Output of a DFT surrogate for known or invented materials (not first-principles results):

ML-r2SCAN meta-GGA gives Hf₄CN₂ in Cmcm a ρ(300 K) of 45.3 uOhm cm.